Estimates, from a fitted model

# ML-estimated Debye characteristic temperature [K]
YPd intermetallic: 240
Pt$_{0.96}$Au$_{0.04}$ intermetallic: 230
LaAl2Cu2: 340
BaSi$_2$Ru$_2$: 290
V0.06Rh0.94: 470
cerium strontium nickel oxide (CeSrNiO$_4$): 410
MnHf$_2$C$_5$B$_2$: 600
Fe$_{0.54}$Co$_{0.46}$As$_2$S$_4$: 260
Ni$_{0.08}$Be$_{0.92}$ intermetallic: 1000
CuPd2As [Fm-3m]: 200
Co$_3$NF: 380
Bi$_2$SbPt [P6$_3$/mmc]: 160
SiSbMn: 350
LaSnGa: 310
AsPt3Sr: 190
Ba$_7$Ni$_{12}$In$_{12}$ intermetallic: 200